melt-quenched amorphous Al0.86B0.14O1.5 by ML-r2SCAN+rVV10 (remark: a learned potential made the glass) => density 3.04 g/cm³
amorphous Sb15As6S79 by ML-DFT-HSE06 (remark: a learned potential made the glass) => predicted gap without tail states 2.26 eV
RuZn3 [P63/mmc], (10-10) surface by ML-DFT-r2SCAN => surface energy 1.16 J/m²
orthorhombic CaMnO3(010) on orthorhombic InS(101) by ML-r2SCAN+rVV10 with HSE06 band edges => valence offset (film less substrate) -1.67 eV
C11H20Cl3AlN2 [P-1] by ML-r2SCAN+rVV10 => mean electron effective mass 7.7 electron masses
monoclinic NpInBa2S6 [P2_1/c, no. 14] by ML-DFT-HSE06 => predicted band gap 1.45 eV
triclinic NiZn7As4P4O28 [P-1, no. 2] by ML-DFT-r2SCAN => formation energy -1.81 eV per atom
melt-quenched amorphous Ge0.11As0.31Te0.49Se0.09 by ML-r2SCAN with HSE06's shift (remark: a learned potential made the glass; this method failed a lab check) => predicted Tauc gap 0.77 eV
2L Bi by ML-r2SCAN+rVV10 (remark: this method failed a lab check) => work of separation 0.374 J/m²
InAlAs (In fraction 0.6875)/AlAs heterostructure, (001) orientation, at the in-plane lattice constant of In0.375Al0.625As by ML-HSE06+SOC (remark: this method failed a lab check) => electron barrier from the first layer into the second 0.34 eV
orthorhombic AmAl2AcO6 [Pca2_1, no. 29], (100) surface, from the bulk band edges by ML-DFT-HSE06 => ionization potential 5.17 eV
orthorhombic Ru11Sr3 [Immm, no. 71] by ML-DFT-r2SCAN => formation energy 0.18 eV per atom